{"formula": "RuMnP", "sg": "P-62m", "case": "neutral point defect Va_P, P-rich limit", "xc": "ML-r2SCAN", "defect formation energy (no ionic relaxation) [eV]": 3.17}
{"formula": "SrTiO2(TeO3)", "sg": "P21/c", "case": "neutral O vacancy, O-rich", "xc": "ML-r2SCAN", "defect formation energy (no ionic relaxation) [eV]": 4.07}
{"formula": "Al3Zn5", "sg": "Pbam", "case": "neutral point defect Va_Al, Al-rich limit", "xc": "ML-r2SCAN", "defect formation energy (no ionic relaxation) [eV]": 0.57}
{"formula": "V3Ti2Ca2PO16", "sg": "C2/c", "case": "neutral point defect Va_Ti, Ti-rich limit", "xc": "ML-r2SCAN", "defect formation energy (no ionic relaxation) [eV]": 18.1}
{"formula": "Al5In3O12", "sg": "Ia-3d", "case": "neutral point defect Va_Al, Al-rich limit", "xc": "ML-r2SCAN", "defect formation energy (no ionic relaxation) [eV]": 13.8}
{"formula": "B2SbAs", "sg": "I-42d", "case": "neutral point defect Va_Sb, Sb-rich limit", "xc": "ML-r2SCAN+rVV10", "defect formation energy (no ionic relaxation) [eV]": 5.2}
{"formula": "NiCu2GeSe4", "sg": "I-42m", "case": "neutral point defect Va_Ni, Ni-rich limit", "xc": "ML-r2SCAN", "defect formation energy (no ionic relaxation) [eV]": 0.86}
{"formula": "GaNaSe2", "sg": "I-4m2", "case": "neutral point defect Va_Na, Na-rich limit", "xc": "ML-r2SCAN+rVV10", "defect formation energy (no ionic relaxation) [eV]": 2.82}
{"formula": "Zr3As", "sg": "P42/n", "case": "neutral point defect Va_As, As-rich limit", "xc": "ML-r2SCAN", "defect formation energy (no ionic relaxation) [eV]": 4.93}
{"formula": "RuB4 (ruthenium tetraboride)", "sg": "Pnnm", "case": "neutral point defect Va_B, B-rich limit", "xc": "ML-r2SCAN", "defect formation energy (no ionic relaxation) [eV]": 1.52}
{"formula": "Nd6O8S", "sg": "R-3", "case": "neutral point defect Va_O, O-rich limit", "xc": "ML-r2SCAN", "defect formation energy (no ionic relaxation) [eV]": 6.7}
{"formula": "InAsS3", "sg": "P-31m", "case": "neutral point defect Va_In, In-rich limit", "xc": "ML-r2SCAN+rVV10", "defect formation energy (no ionic relaxation) [eV]": 5.3}
{"formula": "PaLiCS", "sg": "R-3m", "case": "neutral point defect Va_Li, Li-rich limit", "xc": "ML-r2SCAN+rVV10", "defect formation energy (no ionic relaxation) [eV]": 2.14}
{"formula": "NbPd9Ru2", "sg": "P4/mmm", "case": "neutral Pd vacancy, Pd-rich", "xc": "ML-r2SCAN", "defect formation energy (no ionic relaxation) [eV]": 1.42}
{"formula": "Zn2Sr11Si10", "sg": "C2/m", "case": "neutral point defect Va_Sr, Sr-rich limit", "xc": "ML-r2SCAN", "defect formation energy (no ionic relaxation) [eV]": 2.24}
{"formula": "ScPt3Au8", "sg": "P4/m", "case": "neutral Au vacancy, Au-rich", "xc": "ML-r2SCAN", "defect formation energy (no ionic relaxation) [eV]": 0.78}